Estimates, from a fitted model

Columns: ML-estimated zero-frequency dielectric constant; ML-estimated Young modulus [GPa]; ML-estimated bulk modulus B [gigapascals]; ML-estimated E_g [electron-volts]
Eu2Mo4.9W0.1O18 10.4 83 64 2.9
YZrTaO₆ 24.3 214 160 4.5
Gd₂SiO₅ (gadolinium oxyorthosilicate) 12.8 147 120 6.4
Ca₂LaNbO₆ 30.5 167 130 4.1
AgZnMoHO5 9.3 51 58 3.1
CaFePS5 11.1 49.5 41 1.9
Pr₂MgMnO₆ (#14) 20.1 208 160 2.3
Rb₃Ca₃AsP₂ 11.7 34.3 26 1.6
CsBa₃Ta₇O₂₁ 62 184 120 3.7
Al₀.₈₄B₀.₁₆N 9.6 324 210 5.8
CaTi₄Fe₃O₁₂ (#204) 84 244 210 1.5
Sr₃LaTa₃S₁₂ 28.7 68 54 1.6
MgMn₃SO₇ 9.7 95 100 4.7
melilite Sr₂FeSi₂O₇ 8.7 107 100 3.7
Ta₂Ni₄Se₉ 16.8 59 37 0.8
KTaAl₂O₆ 11.7 171 110 5.1
BaHf(BS₃)₂ 14.0 48.2 38 2.6
K3DyC2O7 7.8 57 47 5.6
La2Ti2Mo2O13 24.8 116 100 3.1
Mg₀.₉₈Fe₀.₀₂O 10.2 300 170 5.5
ZnGeO3 13.2 176 200 4.7
SmTiHO₃ 15.3 173 120 1.2
SrSnGe₃O₉ 8.7 113 100 4.6
MoAsONCl6 (P21/c) 5.8 14.7 10 2.2
Ti₀.₅₇Sn₀.₄₃PbO₃ 749 128 110 3.3
Ba₃P₂ZnS₉ 9.9 47.8 38 3.4
WS₃ (tungsten trisulfide) 9.6 50 28 1.6
Ti₀.₂₅Zr₀.₂₃Hf₀.₀₂Ge₀.₂₅Sn₀.₂₅O₂ 23.2 211 190 3.7
NaZn₇O₁₂ 9.6 101 110 3.1
LuYbO₃ 19.9 202 160 4.4
Zn₂.₅Ge₀.₅O₄ 8.8 125 140 3.4
V₂Fe₂O₇ 21.7 153 140 0.9